Rough figures, taken from calculations and perturbed at random

Co(i) migration in zircon-type ZrSiO4 (charge state +1, unpaired electrons: 2) was studied in approximate r²SCAN (remark: By the program's test, r2SCAN's top is a crossing of two electronic states, and not a smooth saddle), where its migration energy (E_m) parallel to [0 0 1] equals 0.56 eV. The B–B complex (B(C)–B(C)) in cubic diamond (carbon) was studied in approximate HSE06, where its binding energy (Fermi level at the valence band maximum, isolated defects minus complex) equals 2.25 eV. The As–B complex (As(Ga)–B(Ga)) in gallium arsenide was studied in approximate HSE06, where its binding energy (neutral pair from neutral constituents, isolated defects minus complex) equals -0.24 eV. The Mg–vacancy complex (Mg(Al)–Va(Al)) in aluminum nitride was studied in approximate HSE06 (remark: Mg_Al–v_Al can rearrange into a lower defect; v_Al can rearrange into a lower defect), where its binding energy (neutral pair from neutral constituents, isolated defects minus complex) equals 1.01 eV. The Al–O complex (Al(Ga)–O(i)) in IGZO (P2/m) (atomically ordered alloy) was studied in approximate HSE06, where its binding energy (Al(Ga) (q = 0) + O(i) (q = -2) -> (Al(Ga)–O(i)) (q = -2), isolated defects minus complex) equals 0.08 eV. The Mg–Mg complex (Mg(Al)–Mg(Al)) in α-alumina (R-3c) was studied in approximate HSE06 (remark: the host may rearrange around Mg_Al–Mg_Al(+2)), where its (+2/+1) CTL above the VBM equals 0.24 eV. Si migration by the interstitial mechanism in HfO2 (P21/c) (monoclinic, charge +4) was studied in approximate r²SCAN, where its migration barrier in the (1 0 0) plane equals 2.2 eV. The Mg–Li complex (Mg(Si)–Li(i)) in low quartz (silica) was studied in approximate HSE06 (remark: the host may rearrange around Mg_Si(0)), where its binding energy (neutral pair from neutral constituents, isolated defects minus complex) equals 6.49 eV. Within approximate r²SCAN, Mg(i) migration in zinc blende boron arsenide (charge state +2) is found to have a three-dimensional migration energy of 2.03 eV. Within approximate HSE06, Na on Zn's site next to interstitial H in zinc-blende ZnS (F-43m) is found to have a binding energy (neutral pair from neutral constituents, isolated defects minus complex) of 3.84 eV. Within approximate HSE06, a carbon–silicon divacancy (Va(C)–Va(Si)) in 3C-silicon carbide (F-43m) (remark: v_Si can rearrange into a lower defect) is found to have a binding energy (Fermi level in the middle of the gap, isolated defects minus complex) of 3.09 eV. Within approximate HSE06, the Al–Hf complex (Al(Zr)–Hf(Zr)) in m-zirconia is found to have a binding energy (Al(Zr) (q = -1) + Hf(Zr) (q = 0) -> (Al(Zr)–Hf(Zr)) (q = -1), isolated defects minus complex) of 0.08 eV. Within approximate HSE06, the Ta–H complex (Ta(Hf)–H(i)) in HZO (Pc) (atomically ordered alloy) is found to have a binding energy (neutral pair from neutral constituents, isolated defects minus complex) of 2.35 eV. Within approximate HSE06, the Al–Si complex (Al(Si)–Si(Hf)) in hafnon (hafnium silicate) (remark: Al_Si–Si_Hf(+1) can rearrange into a lower defect; Al_Si–Si_Hf can rearrange into a lower defect; the host may rearrange around Al_Si–Si_Hf(+1)) is found to have a (+1/0) CTL above the VBM of 0.18 eV. The Y–Y complex (Y(Ca)–Y(Ca)) in calcium fluoride (Fm-3m) was studied in approximate HSE06 (remark: the host may rearrange around Y_Ca–Y_Ca(-1); the host may rearrange around Y_Ca–Y_Ca(-2)), where its (−1/−2) CTL above the VBM equals 9.75 eV. Be on Ga's site next to Ge on Ga's site in wurtzite GaN (P63mc) was studied in approximate HSE06, where its binding energy (Be(Ga) (q = -1) + Ge(Ga) (q = +1) -> (Be(Ga)–Ge(Ga)) (q = 0), isolated defects minus complex) equals 0.76 eV. Within approximate HSE06, a substitutional Mg impurity at the B site in h-boron nitride (P6_3/mmc) is found to have a (0/−1) CTL above the VBM of 1.33 eV. Within approximate HSE06, Ni(i) migration in rhombohedral lanthanum aluminate (charge state +1, unpaired electrons: 1) is found to have a three-dimensional migration energy of 2.41 eV. Within approximate HSE06, the Si–Sn complex (Si(Ga)–Sn(Ga)) in monoclinic gallium oxide is found to have a binding energy (neutral pair from neutral constituents, isolated defects minus complex) of -0.44 eV. Within approximate HSE06, As migration by the interstitial mechanism in SrTiO3 (I4/mcm) (tetragonal, charge +5) is found to have a three-dimensional migration energy of 2.01 eV. The Si–vacancy complex (Si(Sb)–Va(Sb)) in gallium antimonide was studied in approximate HSE06 (remark: Si_Sb–v_Sb can rearrange into a lower defect; v_Sb can rearrange into a lower defect), where its binding energy (Fermi level at the valence band maximum, isolated defects minus complex) equals 0.5 eV. Within approximate r²SCAN, diffusion of the Cl(O)-Va(O) complex in magnesium oxide (charge state +1) (remark: At the highest saddle the closed shell isn't the lowest electronic state) is found to have a three-dimensional migration energy of 4.7 eV. The Bi–C complex (Bi(Ge)–C(Ge)) in germanium was studied in approximate HSE06, where its (0/−1) CTL above the VBM equals 0.38 eV. Within approximate HSE06, Cu migration by the interstitial mechanism in Si (Fd-3m) (diamond-cubic, charge 0, unpaired electrons: 1) (remark: At the lowest form or the saddle a carrier is only weakly bound, and spreads over much of the supercell) is found to have a three-dimensional migration energy of 0.85 eV. P(i) migration in bixbyite indium oxide (charge state +5) was studied in approximate r²SCAN (remark: r2SCAN's barrier changed by -0.57 eV from the smaller supercell to the larger, so it may not be converged in the cell's size), where its three-dimensional migration energy equals 1.89 eV. Zr(i) migration in zinc selenide (charge state +2, unpaired electrons: 2) was studied in approximate r²SCAN (remark: The search reached its limit of time before it had tried every likely hop, so a lower path is likelier than usual; If the spin changes on the way, to 0 unpaired electrons, the barrier in r2SCAN could be as low as 0.74 eV; If the spin changes on the way, to 0 unpaired electrons, the barrier in HSE06 could be as low as 0.90 eV), where its three-dimensional migration energy equals 1.31 eV. Within approximate HSE06, the Ge–H complex (Ge(La)–H(i)) in hexagonal lanthanum oxide (P-3m1) is found to have a binding energy (Ge(La) (q = +1) + H(i) (q = +1) -> (Ge(La)–H(i)) (q = +2), isolated defects minus complex) of 0.85 eV. Within approximate HSE06, the Al–Ti complex (Al(Si)–Ti(Si)) in beta-silicon nitride is found to have a (0/−1) CTL above the VBM of 0.66 eV. Ru(i) migration in wurtzite beryllium oxide (charge state +1, unpaired electrons: 1) was studied in approximate r²SCAN, where its migration barrier in the (0 0 1) plane equals 1.25 eV. The Na–Na complex (Na(Cd)–Na(Cd)) in cadmium telluride was studied in approximate HSE06 (remark: a lower state of Na_Cd–Na_Cd(0) may be missing), where its (0/−2) CTL below the CBM equals 0.86 eV. Within approximate HSE06, the C–Ga complex (C(Si)–Ga(Si)) in zinc blende SiGe (F-43m) (atomically ordered alloy) (remark: C_Si–Ga_Si(-1) can rearrange into a lower defect; C_Si(0) can rearrange into a lower defect) is found to have a binding energy (Fermi level at the conduction band minimum, isolated defects minus complex) of -0.01 eV. The vacancy–H complex (Va(Y)–H(i)) in cubic yttrium oxide was studied in approximate HSE06, where its binding energy (Va(Y) (q = -3) + H(i) (q = -1) -> (Va(Y)–H(i)) (q = -4), isolated defects minus complex) equals -0.89 eV.